Estimates, from a fitted model

# ML-estimated Debye temperature [K]; ML-estimated highest phonon frequency [THz]; ML-estimated average atomic volume [Å³]
La6CdSb15 (#44) is 212 4.97 30
EuB9SbMo3Au is 490 25.8 11.1
LaCs3Ir4O12 is 282 20.5 15.1
KTe1.5Tb0.5O6 is 328 24.3 14.7
Lu2Se3 is 216 5.98 27
MgP2 is 412 14.4 22
Cr0.92V0.08 is 600 10.7 12.0
ErScGe is 318 7.43 22
La3Cu2B2N3 is 351 28.4 15.0
ZrPd0.5Ir0.5Ge is 324 8.25 16.8
NaPrSe2 is 237 5.26 27
Zr2Ni0.59Fe0.41 is 229 6.34 18.7
Mo4Re2Sb8 is 289 8.30 21
ScNbTi is 290 7.47 19.9
ErAg4As4 is 209 6.96 20
Ca2NbTiO6 is 597 23.2 11.7
InP0.94Sb0.06 is 293 9.67 26
Ag0.9Cu0.1S (P-62m) is 179 11.0 20
ErFe4Al is 378 10.6 14.6
Yb4DySe9Bi is 205 6.03 26
Li2Ir0.95W0.05O3 is 410 20.4 9.1
TbSiAu is 285 8.91 20
Cu12Bi4Te13 is 160 5.32 25
HfCoNi is 319 8.98 13.8